Predictions of a model fitted to DFT for possibly hypothetical materials (not calculations):

crystal  symmetry  system  functional  surface energy [J/m²]
Cr2B9P13  P3m1, #156  (01-14) face  ML-r²SCAN  1.68
BeCl6  C2/m, #12  (001) face  ML-r2SCAN+rVV10  0.12